Estimated by a model fitted to DFT

| Formula | Method | Remark | Work of separation [J m⁻²] |
|---|---|---|---|
| hexagonal Zr(0001) on top of defect chalcopyrite ZnIn2Se4(001) | surrogate r²SCAN+rVV10 | this method failed a lab check: work of separation | 2.95 |
| hexagonal Re(10-10) on top of cubic NiMnSb(100) | surrogate r²SCAN+rVV10 | - | 3.88 |
| tetragonal Hf2Si(101) on top of orthorhombic GeAsSe(001) | surrogate r²SCAN+rVV10 | this method failed a lab check: work of separation | 1.88 |
| tetragonal Hf3Ge(100) on top of fcc Th(100) | surrogate r²SCAN+rVV10 | - | 2.72 |
| hexagonal NbAu2(10-10) on top of trigonal Li2CeP2(0001) | surrogate r²SCAN+rVV10 | this method failed a lab check: work of separation | 2.32 |
| rhombohedral KLaS2(10-11) on top of cubic Ar(111) | surrogate r²SCAN+rVV10 | - | 0.1 |
| R-3c LaCuO3(11-20) on Pna21 CdP2(100) | surrogate r²SCAN+rVV10 | this method failed a lab check: work of separation | 1.98 |
| antifluorite Rh2P(100) on top of tetragonal CuBSe2(101) | surrogate r²SCAN+rVV10 | this method failed a lab check: work of separation | 2.16 |
| hexagonal NbN(10-11) on top of tetragonal FeNi(101) | surrogate r²SCAN+rVV10 | - | 3.67 |
| tetragonal Ta5Ge3(101) on top of monoclinic Pd5B2(100) | surrogate r²SCAN+rVV10 | - | 4.03 |
| enargite-type Cu3PSe4(010) on top of rhombohedral RbLaSe2(0001) | surrogate r²SCAN+rVV10 | - | 0.28 |
| ZrSi2-type HfGe2(010) on top of cubic HfB12(100) | surrogate r²SCAN+rVV10 | - | 3.51 |
| P-3m1 AgScSe2(10-10) on Cmc21 Rb2Se3(110) | surrogate r²SCAN+rVV10 | - | 0.54 |
| chalcopyrite MgGeAs2(110) on top of trigonal SnSe2(0001) | surrogate r²SCAN+rVV10 | - | 0.23 |
| Pm-3m FeNi3(111) on P63/mmc V2AlC(0001) | surrogate r²SCAN+rVV10 | - | 5.45 |
| ζ-Fe2N-type W2C(111) with a Ni(001) overlayer | surrogate r²SCAN+rVV10 | this method has passed no lab check, and failed one on pairs that react | 4.24 |
| Pm-3m YbPd(110) on Ia-3 Lu2O3(110) | surrogate r²SCAN+rVV10 | this method failed a lab check: work of separation | 1.53 |
| perovskite Ti3AlC(110) on top of hexagonal PbI2(0001) | surrogate r²SCAN+rVV10 | this method failed a lab check: work of separation | 1.43 |
| hexagonal PbI2(0001) [4H polytype] on top of hexagonal Na3Sb(0001) | surrogate r²SCAN+rVV10 | - | 0.26 |
| orthorhombic Cu2SnTe3(101) on top of cubic Cs2PbCl6(111) | surrogate r²SCAN+rVV10 | this method failed a lab check: work of separation | 0.8 |
| hexagonal HfB2(11-20) on top of Ruddlesden-Popper Ca3Ti2O7(110) | surrogate r²SCAN+rVV10 | this method failed a lab check: work of separation | 2.46 |
| P6222 NbSi2(0001) on P63/mmc K3As(0001) | surrogate r²SCAN+rVV10 | this method failed a lab check: work of separation | 0.72 |
| fcc Au(100) on top of antiperovskite Ti3AlN(100) | surrogate r²SCAN+rVV10 | - | 3.79 |
| cubic C(110) on top of rhombohedral B(11-20) | surrogate r²SCAN+rVV10 | - | 3.9 |